Machine-learning estimates (not calculations):

With ML-r²SCAN, we obtain for tetragonal Ni₅AgZn₄ [P4/mmm, no. 123] a resistivity times mean free path of 10.5 ×10⁻¹⁶ Ω m². Calculations on triclinic Sn₂MoO₇ [P1, no. 1] with ML-r²SCAN+rVV10 yield a magnetisation of 0.004 T. Calculations on monoclinic Sr₂Ni₉O₁₃ [C2/m, no. 12] with ML-r²SCAN+U yield a longitudinal sound speed of 6.37 km/s. Calculations on hexagonal Mg₄Au₂In [P6₃/mmc, no. 194] with ML-r²SCAN yield a reflectance (450 nm) of 78.4 %. With ML-r²SCAN+rVV10, we obtain for YSbSe3 [C2/m] a highest longitudinal phonon frequency at gamma of 235 cm-1. With ML-r²SCAN+SOC, we obtain for orthorhombic Sr₈As₅F [Cmce, no. 64] a r2SCAN gap with the coupling of 1.21 eV. Calculations on the interface between Mg(0001) and pseudobrookite-type Ta₃N₅(011) with ML-r²SCAN+rVV10 (remark: this method failed a lab check) yield a work of adhesion (at most twice the metal's surface energy) of 1.14 J/m². Calculations on monoclinic Cr₃Co₁₅As₂Se [P2/m, no. 10] with ML-r²SCAN yield a lowest plasma frequency of 1.78 eV. Calculations on monoclinic AsHgSbS₄ [C2/m, no. 12] with ML-HSE06 yield a predicted least direct gap of 1.96 eV. Calculations on monoclinic CuMn₃(As₂O₇)₂ [P2₁/c, no. 14] (absolute temperature 300 K) with ML-r²SCAN+U yield a tunnelling percent of conductivity of 32.1. With ML-r²SCAN, we obtain for tetragonal SbPt₈ [I4/mmm, no. 139] a cohesive energy with spin-orbit coupling of 4.93 eV/atom. Calculations on monoclinic NbTl₃Ga₄Se₁₄ [C2, no. 5] with ML-r²SCAN+rVV10 yield a minimum lattice thermal conductivity of 0.316 W/(m K).